Machine-learning estimates for materials that may not exist (not simulated directly)

| Compound | Space group | Theory | Result |
|---|---|---|---|
| Ga<sub>11</sub>Mg<sub>5</sub>Pt<sub>4</sub>Sc<sub>8</sub>Zr<sub>4</sub> | R3m | ML-DFT (r2SCAN) | abs. cross section per particle volume (small sphere in water, 700–1350 nm) 4.4 μm²/μm³ |
| ClSTl | P2<sub>1</sub>/c | ML-r2SCAN + spin-orbit coupling | r2SCAN-calculated gap including spin-orbit effects 2.2 eV |